Estimated by a model fitted to DFT

compound, theory, remark, result
Cmcm TlI(001) on P2/c ZnWO4(110), surrogate r2SCAN+rVV10, -, separation work 0.51 J/m²
Cu3Au (111) deposited on LaOBr (001), surrogate r2SCAN+rVV10, this method failed a lab check: a work of adhesion's change between two substrates, ideal work of separation (W_sep) 0.42 J/m²